CaCuMgAs2 [Cmc21] by ML-r2SCAN+rVV10 (remark: without LO-TO splitting) -> ω_max(Γ) 299 1/cm
Yb2Zn17 [R-3m] by ML-DFT-r2SCAN -> modulus of rigidity (G) 54 GPa
LaRu2 on ZnO(0001) by ML-r2SCAN with HSE06 band edges (remark: this method failed a lab check) -> n-type SBH -0.35 eV
a-InGaAlOx (In:Ga:Al = 77:14:9) by ML-r2SCAN+rVV10 (remark: a learned potential made the glass) -> mass density 6.41 g/cm³
amorphous Sb62Sc27Ta11 oxynitride with 17% N by an ML model of a learned potential -> mass density 5.22 g/cm³
Ca₂Fe₈O₅F₂₃ [Pc] by ML-r2SCAN+U -> bulk modulus 62 GPa
La₂V₂O₇ [C2/m] by ML-DFT-HSE06 -> estimated bandgap energy 2.12 eV
BaTeF₆(20-1) surface [Cm] by ML-r2SCAN+rVV10 -> VBM depth below vacuum 7.85 eV
a-Si₀.₈₃Mg₀.₁Sr₀.₀₄Ti₀.₀₃Ox by an ML model of a learned potential -> mass density 2.32 g/cm³
CuNi on top of a-Al₂O₃ by ML-DFT-r2SCAN (remark: a learned potential made the glass) -> W_sep (unrelaxed) 1.27 J/m2
Ni(111) on LaScO3(010) (orthorhombic perovskite structure) by ML-r2SCAN+rVV10 with HSE06 band edges -> n-type SBH 3.24 eV
Mg₄AlCo₂SnIr₂(100) surface [P4/mbm] by ML-BEEF-vdW, on RPBE's structures -> Cl adsorption energy (BEEF-vdW) -1.89 eV